Estimates, from a fitted model

# ML-estimated E_g [eV]; ML-estimated formation energy [eV/atom]; ML-estimated bulk modulus [GPa]; ML-estimated Young's modulus [GPa]
CsErCdO3: 3.73 -2.45 80 90
Ag<sub>3</sub>GaO<sub>3</sub>: 1.86 -0.86 90 41
Cu<sub>0.7</sub>Ba<sub>0.3</sub>BiP<sub>2</sub>O<sub>6</sub>: 2.35 -2.08 57 80
KAsBaO4: 5.43 -2.42 52 66
BaHgGeS4: 3.12 -1.04 34 43
Sr2Ca2SAs2: 1.66 -1.60 47 73
LaRbO<sub>4</sub>: 4.57 -2.12 51 58
Li<sub>3</sub>SrMnC<sub>3</sub>: 1.08 -0.13 61 90
CaTmSe2O8: 4.90 -2.08 90 100
KAg<sub>5</sub>Te<sub>3</sub>: 0.60 -0.33 36 30
C2/m Dy4Mn(SO)4: 1.97 -2.88 110 120
RbLaS1.95Te0.05: 3.63 -2.13 39 57
Li<sub>2</sub>Ce<sub>2</sub>TiO<sub>6</sub>: 2.63 -3.32 110 170
In<sub>1.8</sub>Al<sub>0.2</sub>HgSe<sub>4</sub>: 1.49 -0.57 35 43
Sr<sub>2</sub>As: 0.40 -1.04 39 59
Fe2O2.1S0.9: 1.35 -1.29 90 100